Surrogate-model predictions

Crystal  Symmetry  System  Method  Result
4H-SiC  -  nearest-neighbor pair of platinum at a silicon site and nitrogen replacing a carbon atom  ML-estimated HSE06  binding energy (attraction positive) for N_C(+1) + Pt_Si(-3) → N_C–Pt_Si(-2) 2.37 eV
wurtzite GaN  -  S replacing a N atom next to an extra, interstitial O atom  surrogate HSE06  binding energy (Fermi level at the conduction band's bottom) 1.19 eV
HfO2  Pca21  1NN complex of a vacancy on the Hf sublattice with Cr at an interstitial site  ML-predicted HSE06  charge-neutral pair binding energy 8.53 eV